Estimates, from a fitted model

La0.75Sc0.25CoO2.992; ML-estimated modulus of rigidity; 75 gigapascals
The standard ML-estimated shear modulus μ of Mn0.976Fe0.011Ba0.003Mg0.001CO3 [R-3c, #167] is 53 GPa.
Parameter used for Nb0.1Si0.9 — ML-estimated shear modulus μ: 75 GPa
It is known that Al2La2O7Sr [I4/mmm, #139] has an ML-estimated shear modulus of 95 GPa.